Estimates from a network trained on simulations for known or invented materials

Sc32Te8Se3S21 (P-3m1) by ML-HSE06 -> predicted band gap 0.00 eV